Calculated results with some random noise added

| formula | system | theory | result |
|---|---|---|---|
| 4H-SiC | 1NN complex of the O_C substitutional defect with an extra F atom between lattice sites | approximate HSE06 | binding energy for O_C(+1) + F_i(-1) → O_C–F_i(0) 2.07 eV |
| silicon | single In atom replacing Si adjacent to an extra C atom between lattice sites | approximate HSE06 | energy gain upon In_Si(-1) + C_i(0) → In_Si–C_i(-1) 0.7 eV |